Surrogate-model predictions

2H-MoS2 (space group P63/mmc), Si on Mo's site next to interstitial Li
functional: surrogate HSE06
remark: shallow levels aren't counted
transition level above valence band (0/-1): 0.25 eV